Estimates, from a fitted model

For each compound: ML-estimated elastic modulus [GPa]; ML-estimated average atomic volume [Å³]; ML-estimated thermal conductivity λ [W/(m K)]; ML-estimated θ_D [K]
Al5N4Rh is 280 11.11 27.2 663
GaScCO [R-3m] is 240 12.09 8.1 595
Ti2.952Zr1.968Si2.768Al0.312 is 230 16.91 16.9 500
Cd2AlS2 [No. 65] is 54 22.8 1.80 238
Co3ZnSc3MgN2 is 200 13.63 11.4 470
Te2CSe is 21 27.4 2.30 141
HgFeZn is 90 16.04 13.3 217
Mn2.96Pd0.04In is 120 15.83 5.3 294
Pd0.06Zn0.94 is 110 14.83 63 322
Zr0.26Mo0.74C is 420 10.91 24.9 675
Bi0.92As0.08 is 38 33.8 6.9 121
Ge4La4Zr3 [No. 71] is 110 25.2 3.64 279
Pr3SbO3 is 90 21.0 1.59 279
SnTi2N is 190 14.36 24.8 413
B0.6Pt0.4 [No. 194] is 220 10.06 30.1 349
YPrCaO4 is 160 14.63 2.01 446
HfTa2O7 is 240 11.99 3.24 441
Mo0.7Rh0.3 is 260 14.91 19.2 384
Pb2Ni3Nd3Se3O6 is 110 16.76 1.66 247
Si6P is 150 19.44 20.7 581
HfNbTaCuVC5 is 360 10.93 13.1 549
Ta0.42Zr0.58C is 480 11.98 32.5 648
VCd2O4F is 80 13.45 2.21 324
Mn2.75Ir0.15Ga is 170 13.64 7.2 380